Within ML-r2SCAN, Sr2Pd6P3 (#189) is found to have a plasma frequency along the direction where it is highest of 3.24 eV.

Within ML-r2SCAN, Cu7AgP2 (#139) is found to have a plasma frequency along the direction where it is highest of 5.62 eV.

Within ML-r2SCAN, Mg2Al7Bi3Au8 (P63/mmc) is found to have a plasma frequency along the direction where it is highest of 5.02 eV.

In5Al (#65) was studied in ML-r2SCAN, where its plasma frequency along the direction where it is highest equals 9.55 eV.

Within ML-r2SCAN, Ca2Ni4PdSn3 (#115) is found to have a plasma frequency along the direction where it is highest of 4.62 eV.

Ce2AgP2N (#12) was studied in ML-r2SCAN, where its plasma frequency along the direction where it is highest equals 0.64 eV.

Within ML-r2SCAN, BiMg5Pd2 (Immm) is found to have a plasma frequency along the direction where it is highest of 5.31 eV.

Ca8Rh2Sn (#12) was studied in ML-r2SCAN, where its plasma frequency along the direction where it is highest equals 2.48 eV.

RuAl5 (#140) was studied in ML-r2SCAN, where its plasma frequency along the direction where it is highest equals 3.70 eV.

Within ML-r2SCAN, YAgAl2 (#123) is found to have a plasma frequency along the direction where it is highest of 5.99 eV.

Cd2Ni6Co (C2/m) was studied in ML-r2SCAN, where its plasma frequency along the direction where it is highest equals 4.65 eV.

Within ML-r2SCAN, Y3MnCo4NiSn (#139) is found to have a plasma frequency along the direction where it is highest of 2.64 eV.

MnNi3Ga2 (#164) was studied in ML-r2SCAN, where its plasma frequency along the direction where it is highest equals 5.02 eV.

Within ML-r2SCAN, BaPd2Ge2 (#139) is found to have a plasma frequency along the direction where it is highest of 5.34 eV.

La10Sn3BiSb10 (#156) was studied in ML-r2SCAN+rVV10, where its plasma frequency along the direction where it is highest equals 2.33 eV.

La2Y8Ga4N2O (P4/nmm) was studied in ML-r2SCAN, where its plasma frequency along the direction where it is highest equals 2.30 eV.

Within ML-r2SCAN, Y5Mg4Pt (#123) is found to have a plasma frequency along the direction where it is highest of 3.41 eV.

Within ML-r2SCAN, Ti2Zn15Cu2 (#166) is found to have a plasma frequency along the direction where it is highest of 3.67 eV.

Pd4Au3Ge (Immm) was studied in ML-r2SCAN, where its plasma frequency along the direction where it is highest equals 5.69 eV.

La2Cu4AlSn3 (#115) was studied in ML-r2SCAN, where its plasma frequency along the direction where it is highest equals 4.82 eV.

TiCu6Zn5 (#11) was studied in ML-r2SCAN, where its plasma frequency along the direction where it is highest equals 4.67 eV.

Within ML-r2SCAN, Ba4Ag (#2) is found to have a plasma frequency along the direction where it is highest of 1.70 eV.

Within ML-r2SCAN, FeCu3Sb2Ir6 (#3) is found to have a plasma frequency along the direction where it is highest of 3.74 eV.

Within ML-r2SCAN, Ca2Pd2Ge (#43) is found to have a plasma frequency along the direction where it is highest of 2.10 eV.